Within ML-r²SCAN+rVV10, R-3c indium fluoride (0001) with a Pm-3m TbZn(110) overlayer (remark: this method failed a lab check) is found to have a work of separation of 3.09 J/m². P6/mmm CoSn(10-10) on Pm-3m RuGa(111) was studied in ML-r²SCAN+rVV10 (remark: this method failed a lab check), where its work of separation equals 3.91 J/m². Fm-3m ceria(111) with a Fm-3m gold(100) overlayer was studied in ML-r²SCAN+rVV10 (remark: this method failed a lab check), where its work of separation equals 0.88 J/m². Within ML-r²SCAN+rVV10, Pm-3m Ca<sub>3</sub>PN(110) with a P6<sub>3</sub>mc beryllium oxide (11-20) overlayer (remark: this method failed a lab check) is found to have a work of separation of 0.61 J/m². Within ML-r²SCAN+rVV10, I4/mmm OsBi<sub>2</sub>(101) with a P-3m1 zirconium disulfide (0001) overlayer, fit 3 (remark: this method failed a lab check) is found to have a work of separation of 0.42 J/m². Within ML-r²SCAN+rVV10, R-3m PtCoO2(0001) on Fddd TiGe2(001) (remark: this method failed a lab check) is found to have a work of separation of 5.93 J/m². Within ML-r²SCAN+rVV10, R-3m Ti8C5(01-12) on Fd-3m ZnAl2S4(110) (remark: this method failed a lab check) is found to have a work of separation of 1.64 J/m². Within ML-r²SCAN+rVV10, F-43m ZnSe(100) on Imma Zn2SnO4(010) [spinel (110)] (remark: this method failed a lab check) is found to have a work of separation of 1.55 J/m². P6<sub>3</sub>/mmc chromium aluminum carbide (0001) with a Fm-3m sodium fluoride (100) overlayer was studied in ML-r²SCAN+rVV10 (remark: this method failed a lab check), where its work of separation equals 0.71 J/m². P6<sub>3</sub>/mmc molybdenum ditelluride (0001) with a Fm-3m lanthanum bismuthide (100) overlayer was studied in ML-r²SCAN+rVV10 (remark: this method failed a lab check), where its work of separation equals 0.41 J/m². R-3c Ba<sub>3</sub>W<sub>2</sub>O<sub>9</sub>(11-23) with a P-3m1 BaMg<sub>2</sub>Sb<sub>2</sub>(0001) overlayer was studied in ML-r²SCAN+rVV10 (remark: this method failed a lab check), where its work of separation equals 0.69 J/m². Fm-3m copper(111) with a P6/mmm tantalum diboride (10-11) overlayer was studied in ML-r²SCAN+rVV10 (remark: this method failed a lab check), where its work of separation equals 3.06 J/m².